Ca2 Mn1 O6 Zr1 (I4/m), T = 300 K by ML-r2SCAN+U -> frequency below which phonons contribute 50% of κL 107 cm⁻¹
Hf3 O6 Tl1 (C2/m) by ML-DFT (r2SCAN) -> first (lowest) plasmon energy 1 eV
BiInTe3 (P21/m) by ML-r2SCAN and r2SCAN+rVV10 -> high-frequency polarizability α∞ 36 Å³ per formula unit
RaCuSi (P-6m2) by ML-DFT (r2SCAN) (remark: probably metallic, and in good metals electrons carry most of the heat) -> lower limit of lattice thermal conductivity 0.45 W m⁻¹ K⁻¹